| compound | symmetry | system | theory | remark | result |
|---|---|---|---|---|---|
| Ga2S3 | R-3c | Ga migration by the interstitial mechanism, charge: 3, path: the easiest | ML-r2SCAN on a learned potential's paths | - | migration barrier 1.1 eV |
| NiAl(110) on VN(001) (rock salt structure) | - | - | ML-r2SCAN+rVV10 | this method failed a lab check | work of separation 1.7 J/m² |
| GaSb/In0.5625Ga0.4375As on GaSb(001) | - | - | ML-HSE06+SOC | this method failed a lab check | hole barrier from the first layer into the second 0.4 eV |
| a-SiO2/a-HfO2 interface with Ho–Y oxide interlayer (cation ratio 75:25) | - | - | ML-DFT (r2SCAN) | a learned potential made the glass; this method failed a lab check; the HfO2 is largely crystalline | threshold shift -0.35 V |
| TaTi3Cr5GeN3 | R3m, no. 160 | - | ML-DFT (r2SCAN) | - | formation energy -0.8 eV per atom |
| two-layer BaBr2 | - | - | ML-r2SCAN+rVV10 | this method failed a lab check | work of separation 0.26 J/m² |
| R-3m KTbS2(10-11) on I41/a SrMoO4(001) | - | - | ML-r2SCAN+rVV10 with HSE06 band edges | 4f levels left out | valence offset (film less substrate) 2.8 eV |
| a-SiO2/a-HfO2 interface with Li–Ce oxide interlayer (cation ratio 75:25) | - | - | ML-DFT (r2SCAN) | a learned potential made the glass; this method failed a lab check; the HfO2 is largely crystalline | threshold shift -0.84 V |